{"formula": "triclinic C8H7LiClN3", "sg": "P-1", "xc": "ML-r²SCAN+rVV10", "predicted rate of change of the minimum vertical gap with the natural logarithm of volume [eV]": 0.9}
{"formula": "GaSiAsMg", "sg": "P3m1", "xc": "ML-r²SCAN+rVV10", "energy offset between the first and second valence bands [eV]": 0.01}
{"formula": "cubic intermetallic InRu2", "sg": "Fd-3m", "xc": "ML-r²SCAN", "vib. free energy (600 K) [meV atom⁻¹]": -175}
{"formula": "monoclinic intermetallic SrCaMg3Pt2", "sg": "Cm", "xc": "ML-r²SCAN", "CIE 1976 lightness": 83}
{"formula": "BaAgAlSn2", "sg": "I-4m2", "xc": "ML-r²SCAN", "lowest-energy plasmon [eV]": 12}
{"formula": "orthorhombic CuGeAsSe2", "sg": "Cmc2_1", "xc": "ML-r²SCAN", "average acoustic velocity [km/s]": 2.5}
{"formula": "Sr2PtZn3", "sg": "Pmm2", "xc": "ML-r²SCAN", "elastic stiffness C66 [GPa]": 21}
{"formula": "rhombohedral BaSnAs2S6", "sg": "R-3", "xc": "ML-r²SCAN", "predicted lowest direct bandgap [eV]": 1.5}
{"formula": "cubic magnesium zinc selenide (MgZn7Se8)", "sg": "F-43m", "xc": "ML-r²SCAN", "maximum TSM electromechanical coupling k² [%]": 0}
{"formula": "La15Co2Ge3C3N2", "sg": "Cmcm", "xc": "ML-r²SCAN+rVV10", "abs((N_↑ − N_↓)/(N_↑ + N_↓)) at E_F [%]": 4}
{"formula": "orthorhombic lutetium nickel sulfide (Lu7Ni2S2)", "sg": "Imm2", "xc": "ML-r²SCAN", "ρλ [×10⁻¹⁶ Ω m²]": 29}
{"formula": "K5NaIn2(SO4)6", "sg": "C2/m", "xc": "ML-r²SCAN+U", "c_V(298 K) [J/(g K)]": 0.63}
{"formula": "rhombohedral magnesium hafnium tungsten oxide (Mg2HfWO6)", "sg": "R3", "xc": "ML-r²SCAN+U", "elastic stiffness C12 [GPa]": 145}
{"formula": "cubic intermetallic TaAl12", "sg": "Im-3", "xc": "ML-r²SCAN", "ρλ [×10⁻¹⁶ Ω m²]": 15}
{"formula": "hexagonal intermetallic Ca2Mg3Mn", "sg": "P6_3/mmc", "xc": "ML-r²SCAN", "spectral width of the indefinite-permittivity range [eV]": 0.00}
{"formula": "tetragonal AuSiIn4", "sg": "P4/mmm", "xc": "ML-r²SCAN", "average interband ε₂ between 800 and 2500 nm": 40}
{"formula": "hexagonal intermetallic Mg4RhPtAu2", "sg": "P-6m2", "xc": "ML-r²SCAN", "Θ_D [K]": 253}
{"formula": "ZrRu2P2", "sg": "I4/mmm", "xc": "ML-r²SCAN", "elastic stiffness C33 [GPa]": 378}
{"formula": "CaSc2Fe9", "sg": "R-3m", "xc": "ML-r²SCAN", "μ_0M_s [T]": 1.31}
{"formula": "trigonal cesium sodium beryllium fluoride (Cs3NaBe2F8)", "sg": "P-3m1", "xc": "ML-r²SCAN", "hole eff. mass (c direction) [mₑ]": 16}
{"formula": "orthorhombic K9Pa3Ti2Nb6Cr2O33", "sg": "P2_12_12_1", "xc": "ML-r²SCAN+U", "predicted lowest direct bandgap [eV]": 0.7}
{"formula": "tetragonal Zn3FePuTcO9", "sg": "P4mm", "xc": "ML-r²SCAN", "N(E_F) [per eV per atom]": 0.15}
{"formula": "Mg3BaLa", "sg": "Cmcm", "xc": "ML-r²SCAN+rVV10", "smallest principal Drude plasma energy ħω_p [eV]": 1.9}
{"formula": "Y18Hf4Sb21P", "sg": "Immm", "xc": "ML-r²SCAN", "ε_2 at 1 eV excluding the intraband (Drude) term": 9}